These calculated values have been blurred a little, so none is exact

1. monoclinic HfO2, Mg_Hf-H_i pair: approximate HSE06 charge-conserving binding energy for Mg_Hf(-2) + H_i(-1) → Mg_Hf–H_i(-3) 0.41 eV